crystal  functional  n-type Schottky barrier [eV]
Rh (111)/Hf-terminated SrHfO$_3$ (101) (orthorhombic perovskite type) interface  ML-r²SCAN+rVV10 with HSE06 band edges  3.08
Pt(111) on CaO(001) (rock salt structure)  ML-r²SCAN+rVV10 with HSE06 band edges  3.37